Machine-learning estimates, not calculations

- zinc-blende InP, tungsten at an indium site beside niobium substituting for indium: ML-predicted HSE06 (remark: shallow levels aren't counted) transition level above valence band (+3/+2) 0.43 eV
- diamond cubic Si (Fd-3m), Te substituting for Si paired with a Co interstitial: estimated HSE06 binding energy evaluated at the valence band's top -0.83 eV
- 4H-SiC (P63mc), gallium in place of one silicon atom paired with a germanium atom occupying a carbon site: surrogate HSE06 binding energy of the +1 complex 0.86 eV
- polar orthorhombic HfO2, Si on the Hf sublattice paired with substitutional Lu on the Hf site at nearest-neighbour distance: surrogate HSE06 (remark: shallow levels aren't counted) thermodynamic -1/-2 level above the valence band 5.19 eV
- α-Al2O3, Cl_O-S_O complex: ML-predicted HSE06 (remark: shallow levels aren't counted) +2/+1 thermodynamic level (from VBM) 1.41 eV
- α-quartz SiO2, nearest-neighbor pair of a lithium interstitial and a carbon atom occupying a silicon site: ML-predicted HSE06 reaction energy gain for C_Si(0) + Li_i(-1) → C_Si–Li_i(-1) 2.17 eV
- Y2O3, -3 state of the Cd_Y–V_Y complex, bixbyite: surrogate r2SCAN hopping barrier for long-range diffusion 2.44 eV
- β-Si3N4, B_Si substitution next to substitutional C on the Si sublattice: estimated HSE06 charge-conserving binding energy for B_Si(0) + C_Si(+1) → B_Si–C_Si(+1) 0.91 eV
- BN (P63/mmc), Se atom at an interstitial site, q = 0, hexagonal: ML-r2SCAN energy barrier for diffusion (excluding formation) 0.12 eV
- monoclinic ZrO2, Ta occupying one Zr site paired with Fe occupying one Zr site at nearest-neighbour distance: ML-HSE06 (remark: shallow levels aren't counted) transition level above valence band (+1/0) 1.07 eV
- diamond-cubic Ge, 1NN complex of a single Re atom replacing Ge with Zn at a site normally held by Ge: ML-estimated HSE06 binding energy in the neutral charge state 2.43 eV
- Ga2O3 (C2/m), tungsten migration by the interstitial mechanism, β-phase, charge +3: estimated HSE06 hopping barrier for long-range diffusion 1.5 eV
- orthorhombic Si2N2O, Hf_Si-V_O complex: ML-predicted HSE06 (remark: shallow levels aren't counted) -1/-2 level, VBM-referenced 5.74 eV
- argutite (GeO2), C on Ge's site next to Si on O's site: estimated HSE06 (remark: shallow levels aren't counted) 0/-1 transition level relative to the CBM (downward) 0.86 eV
- Y3Al5O12 (Ia-3d), Ga interstitial in charge state +3, garnet: ML-estimated r2SCAN migration barrier 0.84 eV
- HfZrO4 (Pc), Cu on interstitial sites in charge state +2, ordered ferroelectric: ML-HSE06 diffusion barrier 1.75 eV
- α-SnO, Sn interstitial next to vanadium at an interstitial site: estimated HSE06 E_bind (positive means attraction) for neutral pair from neutral constituents 0.95 eV